# Approximate values from a learned model for real and hypothetical materials (not first-principles results)

[ML-r2SCAN] In₆ThZr (C2), (10-1) surface: γ_surf = 0.89 J m-2
[ML-r2SCAN] AlNi₃ (Pm-3m), (111) surface: CO adsorption energy (r2SCAN) = -2.10 eV
[ML-r2SCAN] TaV/a-ZrO₂ gate stack (remark: a learned potential made the glass; this method failed a lab check): effective work function = 3.90 eV
[ML-r2SCAN] O₃RbSb (Pnn2): total (electronic + ionic) dielectric constant = 9.0
[ML-HSE06 with spin-orbit coupling where it matters, averaged at 300 K, over all directions] CaTi3O7 (P-1): avg. mh* at the HSE06 level = 4.0 m_0
[an ML model of a dielectric-dependent hybrid + spin-orbit coupling] LaAl0.75In0.25O3/NaNbO3 on LSAT(001) (remark: this method failed a lab check): conduction band discontinuity ΔEc (positive if higher in NaNbO₃) = -2.87 eV
[ML-r2SCAN] As₃O₁₀Sr₂ (P1), (1-12) surface: γ_surf = 0.51 J m-2
[ML-DD-r2SCANH] CaP2O6 (C2/m): estimated VBM–CBM gap = 10.16 eV
[ML-r2SCAN] BaPdPu2S4 (Cmcm), (113) surface: γ_surf = 0.66 J m-2
[ML-r2SCAN] BeFe₂O₄ (Pnma), (110) surface: ionization energy = 6.07 eV
[ML-r2SCAN] CaNi₁₀Pt₂ (Fmmm), Va_Pt× center, Pt-rich limit: formation energy = 2.04 eV
[ML-r2SCAN] C₂Nb₂Ti (P2/m): shear modulus μ = 125 GPa
[ML-r2SCAN] In₂Mn₂Si (P-3m1): estimated VBM–CBM gap = 0.00 eV
[ML-r2SCAN with HSE06 band edges] La2ZnS4 (Pnma), interstitial S, in the growth that favours it most (remark: further charges may be stable): energy of defect formation with the Fermi level at the gap centre = 0.68 eV
[ML-r2SCAN+rVV10] Co(10-10)/ZrS₂ monolayer: unrelaxed work of separation W_sep = 1.79 J m-2
[ML-r2SCAN+rVV10] AlK₄NaP₂ (Ibam), (130) surface: γ_surf = 0.20 J m-2